Estimates, from a fitted model

# ML-estimated highest phonon frequency [cm^-1]; ML-estimated Knoop hardness [GPa]; ML-estimated atomic volume [Å³]
AuBa₂Si₂ [#12]: 379 3.34 28.5
LiNdO₂: 552 5.6 12.90
P₇Re₃: 532 15.1 14.59
CaTi4Cu3S12 [Im-3]: 396 3.30 18.03
BiNb₄O₂₇RbV₆: 1024 5.2 14.76
Fe₆MnNiO₁₅Y₂: 717 9.4 11.01
LiBiVHO5: 1687 3.30 12.30
Eu₀.₁Gd₀.₉Fe₃B₄O₁₂: 1323 9.8 9.90
Br₉K₃Tb₂: 198 0.493 34.0
Al₄PSb₈Sr₆Tm: 355 3.17 30.2
Cd₁₂Cu₁₇O₂₉: 585 4.44 11.76
PrNbO₄ (praseodymium niobate): 808 5.5 13.57
F2: 1108 0.52 15.15
Fe₂Li₄O₁₁W₂: 867 6.0 10.18
BaIn₂NiO₅: 720 6.9 13.47
Al₂Cu₂GeMn₃Te₉: 315 2.09 28.2
AgGa₂Li: 318 2.68 15.83
AgB₂CrS₆: 869 3.44 18.08
Bi₃Ca₅O: 302 2.48 27.8
Cs2NaCr(CN)6: 2146 2.21 20.2
BaLaTe: 128 1.47 38.3
CoS2Cl: 488 3.35 18.87
NaCu2IO6: 773 3.64 12.36
BiO₉S₂: 1307 2.83 13.89
B₆Ce₂Cr₃: 835 14.9 11.33
SrHf₀.₆₆Ti₀.₃₄O₃: 810 10.3 13.03
K₀.₈Tl₀.₂O₂: 897 1.34 16.30
Ba₂F₂O₃Ti: 823 3.93 16.07
C₀.₈Si₀.₂: 1214 47.5 8.12
Gd₃.₉₂Bi₀.₀₈TiSe₄O₄: 552 4.31 19.53
BiCl₃Cr: 345 1.53 25.4
CoO₄Y₂: 669 8.7 12.98